## ZrRhZnAl (F-43m)
ML-DFT (r2SCAN) results
predicted band gap: 0.00 eV

## rhombohedral Ba₃C₆NF₂ (No. 160)
ML-DFT (r2SCAN) results
predicted band gap: 0.00 eV

## tetragonal Mn₂YS (No. 122)
ML-DFT (r2SCAN) results
predicted band gap: 0.00 eV

## tetragonal Pd₅ZnI (No. 123)
ML-optB86b-vdW results
predicted band gap: 0.00 eV

## trigonal La₃CoGa₃Ge₂ (No. 147)
ML-DFT (r2SCAN) results
predicted band gap: 0.00 eV

## monoclinic Y(NH₃)₄ICl₂ (No. 12)
ML-r²SCAN+U+rVV10 results
predicted band gap: 4.56 eV

## hexagonal Zr₄Sc₃Al₆Sb₉ (No. 194)
ML-DFT (r2SCAN) results
predicted band gap: 0.00 eV

## monoclinic CaLaMg₄Ir₁₀Pb₂W₂ (No. 12)
ML-DFT (r2SCAN) results
predicted band gap: 0.00 eV

## Th3P4 (I-43d)
ML-DFT (r2SCAN) results
predicted band gap: 0.52 eV

## Mg4Ir2BiGe (P-6m2)
ML-DFT (r2SCAN) results
predicted band gap: 0.00 eV

## trigonal Pt₇AuBi₂Sb₂ (No. 147)
ML-DFT (r2SCAN) results
predicted band gap: 0.00 eV

## hexagonal Mo₂GeC (No. 194)
ML-DFT (r2SCAN) results
predicted band gap: 0.00 eV